Estimated by a model fitted to DFT

At the surrogate r2SCAN+rVV10 level, TiN (001) bonded to SnO₂ (101) (remark: this method failed a lab check: a work of adhesion's change between two substrates) shows an interfacial cleavage energy of 2.5 J m-2.
According to surrogate r2SCAN+rVV10, Hf₃AlN (010) (Cmcm) on SiO₂ (101) (I4̄2d) (remark: this method failed a lab check: work of separation) has a work of separation (WoS) of 3 J m-2.
At the surrogate r2SCAN+rVV10 level, SrHg (111) (Pm3̄m) on MoN (112̄0) (P6₃mc) shows a work of separation (WoS) of 2.2 J m-2.
At the surrogate r2SCAN+rVV10 level, Ag₂F (011̄1) (P3̄m1) on MoSe₂ (0001) (P6₃/mmc) (remark: this method failed a lab check: work of separation) shows a work of separation (WoS) of 0.7 J m-2.
According to surrogate r2SCAN+rVV10, LaRu₂ (111) (Fd3̄m) on Ru (101̄1) (P6₃/mmc) has a work of separation (WoS) of 3.6 J m-2.
At the surrogate r2SCAN+rVV10 level, Nb₂Se₃ (101̄) (P2₁/m) on TmAu (100) (Pm3̄m) shows a work of separation (WoS) of 2 J m-2.
At the surrogate r2SCAN+rVV10 level, CaBr₂ (100) (Pnnm) on XeF₃ (101̄) (P2₁/c) shows a work of separation (WoS) of 0.5 J m-2.
According to surrogate r2SCAN+rVV10, Co (111) (Fm3̄m) on Ge (111) (Fd3̄m) (remark: this method failed a lab check: work of separation) has a work of separation (WoS) of 2.5 J m-2.
According to surrogate r2SCAN+rVV10, P63/mmc Be(0001) on P2/c LuTaO4(010) (remark: this method failed a lab check: work of separation) has a work of separation (WoS) of 0.6 J m-2.
At the surrogate r2SCAN+rVV10 level, Ta₄AlC₃ (0001) (P6₃/mmc) on AlGaN₂ (100) (Pmc2₁) [wurtzite (11-20)] (remark: this method failed a lab check: work of separation) shows a work of separation (WoS) of 3 J m-2.
According to surrogate r2SCAN+rVV10, Fe (111) (Im3̄m) on KAuO₂ (001) (Pmmm) (remark: this method failed a lab check: work of separation) has a work of separation (WoS) of 0.1 J m-2.
According to surrogate r2SCAN+rVV10, Hf₅Si₃ (101̄0) (P6₃/mcm) on TiSi₂ (021) (Cmcm) has a work of separation (WoS) of 3.7 J m-2.
At the surrogate r2SCAN+rVV10 level, ThRh₃ (100) (Pm3̄m) on CaAg (001) (Cmcm) shows a work of separation (WoS) of 2.9 J m-2.
At the surrogate r2SCAN+rVV10 level, LiZn (110) (Fd3̄m) on Na (100) (Im3̄m) shows a work of separation (WoS) of 0.8 J m-2.
At the surrogate r2SCAN+rVV10 level, Pnnm Zr2Se(010) on Pmn21 Cu2MgSiS4(010) (remark: this method failed a lab check: work of separation) shows a work of separation (WoS) of 1.6 J m-2.
According to surrogate r2SCAN+rVV10, Fd-3m LaRh2(110) on Pm-3n Nb3Te(110) has a work of separation (WoS) of 5.3 J m-2.
According to surrogate r2SCAN+rVV10, GeO₂ (101) (P4₂/mnm) on GaN (101̄0) (P6₃mc) has a work of separation (WoS) of 0.9 J m-2.
At the surrogate r2SCAN+rVV10 level, TaSb₂ (101̄) (C2/m) on Cu₃Au (100) (Pm3̄m) shows a work of separation (WoS) of 2.1 J m-2.
At the surrogate r2SCAN+rVV10 level, FeS₂ (100) (Pa3̄) on BaAu₂P₄ (001) (Fddd) shows a work of separation (WoS) of 1 J m-2.
According to surrogate r2SCAN+rVV10, TiRu (110) (Pm3̄m) on MoB (001) (I4₁/amd) has a work of separation (WoS) of 5.3 J m-2.
According to surrogate r2SCAN+rVV10, CaO (100) (Fm3̄m) on SrZnF₄ (001) (I4₁/a) has a work of separation (WoS) of 0.9 J m-2.
According to surrogate r2SCAN+rVV10, Fm-3m KI(100) on C2/c BiVO4(010) has a work of separation (WoS) of 0.5 J m-2.
At the surrogate r2SCAN+rVV10 level, YCuS₂ (001) (Pnma) on MgAl₂Se₄ (0001) (R3̄m) shows a work of separation (WoS) of 0.3 J m-2.
According to surrogate r2SCAN+rVV10, InBi (102) (P4/nmm) on TiSi (110) (Pnma) has a work of separation (WoS) of 1.3 J m-2.